All values below are estimates from a machine-learned model of what the named method would give, not calculations or measurements. Some random noise has been added.

Here the segregation energy (minimum dopant energy over interface sites minus its energy within the semiconductor) for interstitial Ta at the interface of Si(001) with an overlayer of NbNi3 (relaxed from COD 1522733) (remark: an idealized interface) is given by ML-estimated r2SCAN as -2.5 eV.
This section concerns an interstitial vanadium atom at the junction of BaGe and Si(111) (remark: an idealized interface), whose segregation energy (final minus initial energy as the dopant leaves the semiconductor interior for the best interface site) in ML-estimated r2SCAN is -1.5 eV.
Modelling ZrGe on SiGe(110) with substitutional C at the interface (remark: an idealized interface) with ML-estimated r2SCAN, one finds that the segregation energy (best interface site versus semiconductor bulk, negative values favour pile-up) is about -0.9 eV.
Turning to substitutional Se at the interface that SiGe(001) forms with NiSi2 (remark: an idealized interface), the ML-estimated r2SCAN segregation energy (dopant energy at the best interface site minus that inside the semiconductor) amounts to -1.4 eV.
When Ge on a host lattice site placed at the BaGe-on-Si(001) interface (remark: an idealized interface) is treated with ML-estimated r2SCAN, the interfacial segregation energy is -0.5 eV.
ML-estimated r2SCAN predicts the bulk-to-interface transfer energy (dopant energy at the best interface site minus that in the semiconductor) for the vanadium interstitial sitting between the amorphous Al0.6Si0.4O1.7 film and the Si(001) surface (remark: an idealized interface; a learned potential made the glass) to be 0.0 eV.
